Estimates for ideal, clean interfaces

{"compound": "Ir4Si5(10-1) [P2_1/m]/Pt6Si5(001) [P2_1/m]", "method": "surrogate r2SCAN+rVV10", "interface separation energy [J m⁻²]": 3.3}
{"compound": "CaS(100) [Fm-3m]/ZnAl2Se4(100) [I-4]", "method": "surrogate r2SCAN+rVV10", "interface separation energy [J m⁻²]": 0.25}
{"compound": "F-43m CdTe(110) on P-4m2 HgCdTe2(112) [zincblende (110)]", "method": "surrogate r2SCAN+rVV10", "interface separation energy [J m⁻²]": 0.72}
{"compound": "Ti3AlC(100) [Pm-3m]/CdGeAs2(100) [I-42d]", "method": "surrogate r2SCAN+rVV10", "remark": "this method failed a lab check: work of separation", "interface separation energy [J m⁻²]": 3.03}
{"compound": "HfC(100) [Fm-3m]/TeO2(101) [P4_12_12]", "method": "surrogate r2SCAN+rVV10", "remark": "this method failed a lab check: work of separation", "interface separation energy [J m⁻²]": 1.58}
{"compound": "Co(110) [Fm-3m]/TiN(100) [Fm-3m]", "method": "surrogate r2SCAN+rVV10", "interface separation energy [J m⁻²]": 2.66}
{"compound": "Rh(111) [Fm-3m]/La(0001) [P6_3/mmc]", "method": "surrogate r2SCAN+rVV10", "interface separation energy [J m⁻²]": 4.37}
{"compound": "ScNi2(111) [Fd-3m]/AcH2(111) [Fm-3m]", "method": "surrogate r2SCAN+rVV10", "interface separation energy [J m⁻²]": 2.3}